Estimated by a model fitted to DFT

compound & theory & remark & interface separation energy [J m⁻²] \\
\hline
interface between Ta(110) and HfN(001) & ML-predicted r2SCAN+rVV10 & this method has passed no lab check, and failed one on pairs that react & 3.58 \\